# Estimates from a network trained on simulations for possibly hypothetical materials (not simulated directly)

When 1L-WSSe (Se side down) on a Rh(110) electrode is calculated with ML-r2SCAN+rVV10 with HSE06 band edges (remark: this method failed a lab check), the ΦBn is 1.08 eV. When 1L-PdSe₂ on a CuZn(110) electrode is calculated with ML-r2SCAN+rVV10 with HSE06 band edges (remark: this method failed a lab check), the ΦBn is 0.94 eV. When monolayer WSSe (Se side down) on Ag(110) is calculated with ML-r2SCAN+rVV10 with HSE06 band edges (remark: this method failed a lab check), the ΦBn is 0.64 eV. We ran ML-r2SCAN+rVV10 with HSE06 band edges on monolayer BiOI on Re(0001) (remark: this method failed a lab check) and found that its ΦBn is -0.63 eV. We ran ML-r2SCAN+rVV10 with HSE06 band edges on 1L-WSe₂ on a PtTe electrode (remark: this method failed a lab check) and found that its ΦBn is 1.25 eV. We ran ML-r2SCAN+rVV10 with HSE06 band edges on 1L-SnSe₂ on a ZrC(100) electrode (remark: this method failed a lab check) and found that its ΦBn is 0.02 eV. When 1L-MoTe₂ on a NiSi₂(111) electrode is calculated with ML-r2SCAN+rVV10 with HSE06 band edges (remark: this method failed a lab check), the ΦBn is 0.61 eV. When 1L-GeSe on a Co(101̄0) electrode is calculated with ML-r2SCAN+rVV10 with HSE06 band edges (remark: this method failed a lab check), the ΦBn is 0.82 eV. When monolayer GaSe on TiC(100) is calculated with ML-r2SCAN+rVV10 with HSE06 band edges (remark: this method failed a lab check), the ΦBn is 1.04 eV. When 1L-MoSSe (S side down) on a Cu₃Au(111) electrode is calculated with ML-r2SCAN+rVV10 with HSE06 band edges (remark: this method failed a lab check), the ΦBn is 0.39 eV. When monolayer WSSe (S side down) on Rh(111) is calculated with ML-r2SCAN+rVV10 with HSE06 band edges (remark: this method failed a lab check), the ΦBn is 0.80 eV. When 1L-MoSSe (Se side down) on a HfTe₂ electrode is calculated with ML-r2SCAN+rVV10 with HSE06 band edges (remark: this method failed a lab check), the ΦBn is 1.21 eV. We ran ML-r2SCAN+rVV10 with HSE06 band edges on 1L-HfS₂ on a Nb(110) electrode (remark: this method failed a lab check) and found that its ΦBn is 0.44 eV. When monolayer HfS2 on Mo(110) is calculated with ML-r2SCAN+rVV10 with HSE06 band edges (remark: this method failed a lab check), the ΦBn is 0.41 eV. We ran ML-r2SCAN+rVV10 with HSE06 band edges on 1L-MoSi₂N₄ on a Ti₂CCl₂ electrode (remark: this method failed a lab check) and found that its ΦBn is 1.36 eV. When 1L-Bi₂Se₃ on a HfSiS electrode is calculated with ML-r2SCAN+rVV10 with HSE06 band edges (remark: this method failed a lab check), the ΦBn is -0.56 eV.